Estimates, from a fitted model

Columns: ML-estimated heat conductivity [W/(m K)]; ML-estimated enthalpy of formation ΔH_f [eV/atom]
CsAgI2 is 0.262 -1.07
Cr2HgI2O3 is 1.92 -1.37
BaAsH2CO5 is 1.29 -1.76
lead(IV) sulfide is 1.46 -0.36
In2MgTe4 is 1.36 -0.59
osmium tetrabromide is 1.41 -0.31
Bi2Cd2Yb is 1.95 -0.39
germanium antimonide is 17.5 -0.02